# Properties predicted by machine learning (not calculations)

ML-r2SCAN gives Ti7Zn4In7Ni15Rh8 (P3m1) a net magnetization of 0.000 μ_B/atom.
ML-r2SCAN predicts that Pd6Th2Ge (#225) has an opaque-surface solar absorptance α_sol of 46.7 %.
ML-r2SCAN gives SnGaZr6 (#200) a reflectance at 633 nm of 59.6 %.
ML-r2SCAN gives OsGeS4 (#12) a r2SCAN band gap before spin-orbit correction of 0.75 eV.
ML-r2SCAN predicts that AlTaPt2 (#139) has an unscreened Drude plasma energy of 3.68 eV.
ML-r2SCAN predicts that MoTbO4F (#12) has a Fröhlich coupling constant α for holes of 7.8.
ML-r²SCAN+rVV10 shifted to the HSE06 gap predicts that Mn3RbK2Cs6I12 (#1) has a ν_d of 24.4.
ML-r²SCAN+rVV10 gives a Ca(001) coating on HfN(001) an interface distance d_int of 2.61 Å.